Estimates, from a fitted model

For each compound: ML-estimated lattice constant a [Å]; ML-estimated Debye characteristic temperature [K]
ZrTiMoNbHfGe$_{5}$ (Fm$\bar{3}$m) is 6.32, 380
K$_{2}$SrSnS$_{4}$ (potassium strontium tin sulfide) (R3c) is 9.07, 220
Rb2Mn2Te3O12 (P213) is 9.31, 350
LiSi$_{3}$H$_{3}$ (Fm$\bar{3}$m) is 9.22, 410
Gd$_{4}$CaSb$_{12}$ (gadolinium calcium antimonide) (Im$\bar{3}$) is 8.58, 210
Sr1.9Ca0.1NiWO6 (I4/m) is 5.535, 420
FeMn$_{0.08}$Sr$_{0.32}$Co$_{1.4}$O$_{4}$ (Fd$\bar{3}$m) is 8.53, 550
Ca3LiSnCl6 (R-3c) is 10.15, 250